Task: estimate the ML-r2SCAN meta-GGA result for Li3Ca2OsO6 in C2/m.
Answer: CBM effective mass 5.0 m_0

Task: estimate the ML-r2SCAN meta-GGA result for Bi3Pd on a-ZrO2 (remark: a learned potential made the glass).
Answer: unrelaxed work of separation 0.14 J m⁻²